Estimates from a network trained on simulations for possibly hypothetical materials (not simulated directly)

Within ML-r2SCAN, Y5CuTe4 in I4/m is found to have an enthalpy of formation of -1.3 eV per atom.

Zn0.4375Cd0.5625Se/In0.25Al0.1875Ga0.5625As on GaAs(001) was studied in ML-HSE06 + spin-orbit coupling (remark: this method failed a lab check), where its conduction-band offset (In0.25Al0.1875Ga0.5625As minus Zn0.4375Cd0.5625Se) equals 0.3 eV.

Within ML-HSE06, SrGa2O6 in P-31m is found to have a high-frequency dielectric constant ε∞ of 3.3.

Within ML-r2SCAN+rVV10 with HSE06 band edges, orthorhombic YF3 (111) deposited on cubic CsCl (110) is found to have a valence-band offset (YF3 minus CsCl) of -2.9 eV.

ErNi2ScO5 in P21/c was studied in ML-r2SCAN+U (remark: without LO-TO splitting), where its highest optical phonon frequency at Γ equals 657 cm⁻¹.

YFe6As4 in P-6m2 was studied in ML-r2SCAN, where its enthalpy of formation equals -0.3 eV per atom.

Within ML-r2SCAN, Ca2MgSi2O7 in P2/c is found to have a shear modulus G of 45 GPa.

Within ML-r2SCAN, S56Ge36In8 glass (remark: a learned potential made the glass) is found to have a static dielectric constant of 16.

bilayer BiTe2 was studied in ML-r2SCAN+rVV10 (remark: this method failed a lab check), where its energy per unit area required to separate the layers equals 0.35 J/m2.

Within ML-r2SCAN, the (100) surface of Y2ScPt7P3 in I-4m2 is found to have an E_surf of 1.5 J/m2.

Within ML-r2SCAN, niobyl phosphate (NbO(PO4)) in Cc is found to have a static εr of 13.

Within ML-r2SCAN, Mg8InGa2 in C2/m is found to have a predicted bandgap energy of 0.0 eV.

Within ML-r2SCAN+rVV10, the (101) surface of NaHg2InTe4 in I-42m is found to have an ionization potential of 5.3 eV.

Within ML-r2SCAN, ThTa26C27 in R-3m is found to have a shear modulus G of 219 GPa.

Fe (110)/ML SnS was studied in ML-r2SCAN+rVV10 with HSE06 band edges (remark: this method failed a lab check), where its barrier height ΦBn equals 0.9 eV.

K and S on each other's sites in K2PdSi5S12 in P4/n (charge: 0) was studied in ML-r2SCAN+rVV10, where its formation energy of a pair of neighbouring anti-site defects equals 3.3 eV.

KTaO3/BaHf0.25Ti0.75O3 on KTa0.75Sb0.25O3(001) was studied in an ML model of a dielectric-dependent hybrid + spin-orbit coupling (remark: this method failed a lab check), where its conduction-band offset (BaHf0.25Ti0.75O3 minus KTaO3) equals -0.2 eV.

tetragonal YB4 (001)/rhombohedral KTbS2 (10-14) was studied in ML-r2SCAN+rVV10 with HSE06 band edges (remark: this method failed a lab check; 4f levels left out), where its barrier height ΦBn equals 0.9 eV.

Within ML-r2SCAN with HSE06 band edges, carbon on the oxygen site in RbKTiO3 in P2_1/m (remark: further charges may be stable) is found to have a transition level ε(0/-) measured from the VBM of 3.1 eV.

GeNO3F in P2_1/c was studied in ML-G0W0 with spin-orbit coupling, where its predicted bandgap energy equals 6.5 eV.

Within ML-r2SCAN+rVV10 with HSE06 band edges, Ni (100)/ML GeSe (remark: this method failed a lab check) is found to have a barrier height ΦBn of 0.8 eV.

Ag4RuZn3 in Pmmm was studied in ML-r2SCAN, where its ħω_p equals 4.8 eV.

Within ML-r2SCAN with HSE06 band edges, In2AsP (001) with an IrSn2 overlayer (remark: this method failed a lab check) is found to have a barrier height ΦBn of 0.0 eV.

Within ML-r2SCAN+rVV10, HfTe2/ML SnO is found to have an unrelaxed work of adhesion of 0.2 J/m2.